Q: What does ML-r²SCAN give for Y$_2$MgHfO$_6$ (P$\bar{1}$, #2)?
A: The electronic contribution to the dielectric constant is 3.9.

Q: What does ML-r²SCAN give for Na$_9$Tm$_2$Sc$_3$Cr$_6$S$_{21}$ (Pc, #7) (at 300 K)?
A: The κ$_L$ (isotopically pure) is 2.0 W/(m·K).

Q: What does ML-r²SCAN+rVV10 give for La4AuSeS2 (P2/m)?
A: The ω$_p$ is 2.6 eV.

Task: estimate the ML-r²SCAN with hybrid band edges result for a B$_{0.6}$Si$_{0.4}$O$_{1.7}$ gate dielectric on silicon (remark: a learned potential made the glass; this method failed a lab check).
Answer: electron tunneling barrier 3.6 eV

Q: What does ML-r²SCAN+rVV10 with HSE06 band edges give for bismuth telluride (0001) [R$\bar{3}$m]/sodium bifluoride (01$\bar{1}$2) [R$\bar{3}$m]?
A: The valence band offset E$_v$(film) − E$_v$(substrate) is 4.6 eV.

Task: estimate the ML-r²SCAN result for the (001) surface of Y2Pd5Sn2 (P4/mmm).
Answer: E$_{ad}$ of S using r²SCAN -2.2 eV

Task: estimate the ML-r²SCAN+rVV10 result for K$_5$Sn$_2$S$_5$ (C2/m, #12).
Answer: ω$_p$ 1.2 eV

Task: estimate the ML-r²SCAN result for Rh$_2$NbAl (P4/mmm, #123).
Answer: modulus of elasticity in shear 114 GPa

Q: What does ML-r²SCAN+rVV10 give for monolayer arsenene on Zn(10-10)?
A: The ideal work of separation (unrelaxed) is 0.4 J m-2.

Task: estimate the ML-r²SCAN+rVV10 with HSE06 band edges result for calcium sulfide (100) [Fm$\bar{3}$m]/zinc indium telluride (100) [I$\bar{4}$].
Answer: valence band offset E$_v$(film) − E$_v$(substrate) 0.4 eV

Q: What does ML-r²SCAN+rVV10 give for Nd2(C4H4N4)2(C2N4)·2H2O (P-1)?
A: The K$_0$ is 27 GPa.

Task: estimate the ML-r²SCAN+rVV10 result for Al$_{0.53}$Ag$_{0.1}$Ge$_{0.13}$Si$_{0.24}$ glass (remark: a learned potential made the glass).
Answer: per-atom formation energy 0.1 eV per atom